ML-r²SCAN with HSE06 band edges gives Se vacancy in BaZr2CuSn2SeF13 [P-4m2] (in the growth that favours it most) (remark: further charges may be stable) an E_form (EF at midgap) of 1.9 eV. ML-HSE06 with spin-orbit coupling where it matters, over all directions predicts that Ra3Sr9Sc16O36 (radium strontium scandium oxide) [C2, monoclinic] has a conduction-band effective mass of 1.1 m_0. ML-HSE06 + SOC predicts that an InAs/In0.8125Al0.1875As0.6875P0.3125 heterostructure, pseudomorphic on InAs(110) (remark: this method failed a lab check) has a band offset CBM(In0.8125Al0.1875As0.6875P0.3125) − CBM(InAs) of 0.3 eV. ML-DFT (r2SCAN) predicts that Mg3ScN3 (magnesium scandium nitride) [P3_1, trigonal] has a valence-band hole effective mass of 2.1 m_0. ML-DFT (r2SCAN) gives the neutral Va_H defect in H3Lu(PO4)2 [P-3, trigonal] (H-rich) an E_form of 3.4 eV. an ML model of a learned potential predicts that amorphous Si79La15Sc6 oxynitride with 10% N has a dens. of 3.1 g/cc. ML-DFT (r2SCAN) predicts that intermetallic Sc3Ru [P-62m, hexagonal] has a bulk modulus B of 84 GPa. ML-r²SCAN+rVV10, quasi-harmonic to first order predicts that intermetallic Cs5Bi4 [C2/m, monoclinic] has a r²SCAN orientation-averaged coefficient of linear thermal expansion at room temperature of 28 ×10⁻⁶ K⁻¹. ML-r²SCAN+rVV10 gives rhombohedral Ca2AsI(10-14) deposited on orthorhombic PbZrO3(100), coincidence cell 2 (remark: this method failed a lab check) a work of separation per unit area of 0.8 J/m^2. ML-DFT (r2SCAN) predicts that an InTc electrode on a-Al2O3 (remark: a learned potential made the glass) has a work of adhesion Wad for rigid separation of 0.4 J/m^2. ML-DFT (r2SCAN) gives the (102) surface of RbMgNbO4 (rubidium magnesium niobium oxide) [P-4, tetragonal] (from the bulk band edges) an ionization potential (IP) of 7.1 eV. ML-hybrid DFT (HSE06) gives the N_O defect in strontium gallate [P2_1/c, monoclinic] (remark: further charges may be stable) an E(0/−) - E_VBM of 3.0 eV. ML-r²SCAN+rVV10 gives monolayer WSi2N4 on Au(111) a work of adhesion W_adh for rigid separation of 0.5 J/m^2. ML-DFT (r2SCAN) gives YRhScTe (yttrium rhodium scandium telluride) [F-43m, cubic] a Drude plasma frequency of 4.1 eV. ML-DD-RSH-CAM with spin-orbit coupling predicts that Ca9Zr2Mo3CN16 [P-1, triclinic] has a predicted Eg of 3.2 eV. ML-r²SCAN+U gives NiPdRu2O6 (nickel palladium ruthenium oxide) [Cmmm, orthorhombic] (at 300 K) a phonon thermal conductivity of the isotopically pure crystal of 25 W/(m K). ML-DFT (r2SCAN) predicts that one platinum and one lanthanum atom with their lattice sites swapped in intermetallic LaPt3 [Pm-3m, cubic] (charge: 0) has an energy cost of swapping two nearby atoms of 3.7 eV. ML-hybrid DFT (HSE06) gives Gd2WO6 (gadolinium tungsten oxide) [P4_2/mnm, tetragonal] a modulus of elasticity in shear of 69 GPa. ML-DFT (r2SCAN) gives Sr5Ni2Sb (strontium nickel antimonide) [P2/m, monoclinic] an enthalpy of formation of -0.3 eV per atom. ML-DFT (r2SCAN) gives the dilute limit of Al doping in zirconium [P6_3/mmc, hexagonal] an E_sol relative to the pure solute element of -0.8 eV. ML-DFT (r2SCAN) predicts that O vacancy in ZrCO4 [I41/amd] (remark: further charges may be stable) has an E(0/−) - E_VBM of 5.2 eV. ML-DFT (r2SCAN) gives amorphous zinc-barium-cobalt (52 at.% Zn, 43 at.% Ba and 5 at.% Co) (remark: a learned potential made the glass) an energy of formation of -0.1 eV per atom. ML-r²SCAN+U predicts that the (001) surface of diiron nickel tetraoxide [Cm, monoclinic] (from the bulk band edges) has an ionization potential (IP) of 6.1 eV. ML-r²SCAN+rVV10 predicts that In2AlPS3 [P-1, triclinic] has a bulk modulus B of 36 GPa. ML-r²SCAN+rVV10 predicts that K and Ge on each other's sites in K3GeTe3 [C2/m] (charge: 0) has an energy cost of swapping two nearby atoms of 3.1 eV. ML-DFT (r2SCAN) gives InGe (indium germanide) [Cmmm, orthorhombic] a Drude plasma frequency of 7.5 eV. ML-r²SCAN+rVV10 predicts that SnMoO4F2 [P2_1/m, monoclinic] has a valence-band hole effective mass of 3 m_0. ML-r²SCAN+rVV10 predicts that Sn5Bi4Te5 (tin bismuth telluride) [I4/mmm, tetragonal] has a modulus of elasticity in shear of 24 GPa. ML-r²SCAN+rVV10 predicts that La2GeSe4 [C2/m, monoclinic] has a bulk modulus B of 44 GPa. ML-hybrid DFT (HSE06) gives SrMg2SnSeO3 [P-1, triclinic] an ε∞ of 4.6. ML-r²SCAN with HSE06 band edges gives a MgEr/AlN(000-1) Schottky contact (remark: this method failed a lab check; 4f levels left out) an electron Schottky barrier of 1.7 eV. ML-r²SCAN+rVV10 gives amorphous germanium-arsenic-sulfur (30 at.% Ge, 37 at.% As and 33 at.% S) (remark: a learned potential made the glass) an E-modulus of 32 GPa.